Calculated results with some random noise added

{"compound": "zincblende carborundum", "system": "boron–hydrogen complex (B_Si–H_i)", "method": "approximate HSE06 hybrid DFT", "binding energy (energy released on pairing) for neutral pair from neutral constituents [eV]": 4.41}
{"compound": "monoclinic hafnium(IV) oxide", "space_group": "P2_1/c, No. 14", "system": "titanium–hydrogen complex (Ti_Hf–H_i)", "method": "approximate HSE06 hybrid DFT", "charge-state transition level (3-/2-) referenced to the VBM [eV]": 5.55}
{"compound": "theta-aluminum(III) oxide", "space_group": "C2/m, No. 12", "system": "oxygen divacancy (VO–VO)", "method": "approximate HSE06 hybrid DFT", "binding energy (energy released on pairing) for (V_O–V_O)⁻ formed from V_O⁻ + V_O⁰ [eV]": 0.04}
{"compound": "HfZrO4", "space_group": "Pc", "system": "Al on Hf's site next to F on O's site, an ordered alloy", "method": "approximate HSE06 hybrid DFT", "binding energy (energy released on pairing) for (Al_Hf–F_O)⁰ formed from Al_Hf⁻ + F_O⁺ [eV]": 0.35}
{"compound": "cubic Sc2O3", "space_group": "Ia-3", "system": "vacancy of O next to a vacancy of Sc", "method": "approximate HSE06 hybrid DFT", "binding energy (energy released on pairing) for neutral pair from neutral constituents [eV]": 6.15}
{"compound": "tetragonal hafnium(IV) silicate", "space_group": "I4_1/amd, No. 141", "system": "titanium–hydrogen complex (Ti_Hf–H_i)", "method": "approximate HSE06 hybrid DFT", "charge-state transition level (0/+) referenced to the VBM [eV]": 3.12}
{"compound": "2H-moly disulfide", "space_group": "P6_3/mmc, No. 194", "system": "oxygen–vacancy complex (OS–VMo)", "method": "approximate HSE06 hybrid DFT", "binding energy (energy released on pairing) for (O_S–V_Mo)⁻ formed from O_S⁰ + V_Mo⁻ [eV]": 0.36}
{"compound": "zincblende gallium monoarsenide", "space_group": "F-43m, No. 216", "system": "carbon–vacancy complex (CAs–VAs)", "method": "approximate HSE06 hybrid DFT", "remark": "v_As can rearrange into a lower defect", "binding energy (energy released on pairing) for (C_As–V_As)²⁻ formed from C_As⁻ + V_As⁻ [eV]": -0.05}